Predictions of a model fitted to DFT (not simulated directly):

Mg4Ti2Ga3 [C2/m] / ML-DFT (r2SCAN) / formation enthalpy -0.2 eV atom⁻¹
Te$_{2}$InS$_{4}$(0001) surface [R$\bar{3}$m, #166] / ML-RPBE / E$_{ads}$ of CO (RPBE) 0.0 eV
Sc3InTe6 [R3], (2-1-13) surface, from the bulk band edges / ML-r²SCAN+rVV10 / ionization potential 5.4 eV
a-Hf$_{0.63}$Zr$_{0.29}$Si$_{0.08}$O$_{2}$ / ML-r²SCAN+rVV10 (remark: a learned potential made the glass) / mass density 7.8 g/cm3
I4/mmm TiGa3(101) on Cmc21 Si2N2O(110) / ML-r²SCAN+rVV10 (remark: this method failed a lab check) / separation work 2.0 J m⁻²
a-Zr$_{0.23}$Si$_{0.16}$P$_{0.61}$ / ML-DFT (r2SCAN) (remark: a learned potential made the glass; the modulus is about 15% above a fully relaxed glass's) / Young's modulus (Y) 92 GPa
SrP3Al2 [C2/m] / ML-DFT-PBEsol / formation enthalpy -0.7 eV atom⁻¹
ML GeSe in contact with ZrSiS / ML-r²SCAN+rVV10 / W$_{ad}$ (unrelaxed) 0.4 J m⁻²